Estimates from a network trained on simulations for real and hypothetical materials (not simulated directly):

Formula, Functional, Estimated energy gap of the second layer [eV]
junction between In0.125Al0.5625Ga0.3125N and Ga0.875Al0.125N grown on Al0.25Ga0.75N(0001), ML-HSE06 + spin-orbit coupling, 3.52